{"compound": "amorphous Ti66Ta34", "method": "ML-r2SCAN meta-GGA", "remark": "a learned potential made the glass", "mass density ρ_m [g/cc]": 8.75}
{"compound": "amorphous Si₀.₆₈B₀.₂₇La₀.₀₅O₁.₂₄₉N₀.₃₉₄", "method": "ML-r2SCAN+rVV10", "remark": "a learned potential made the glass", "mass density ρ_m [g/cc]": 2.55}
{"compound": "amorphous Si₃₄Se₃₉Hf₂₇", "method": "ML-r2SCAN+rVV10", "remark": "a learned potential made the glass", "mass density ρ_m [g/cc]": 6.78}
{"compound": "amorphous Co57Ti24B19", "method": "ML-r2SCAN meta-GGA", "remark": "a learned potential made the glass", "mass density ρ_m [g/cc]": 7.21}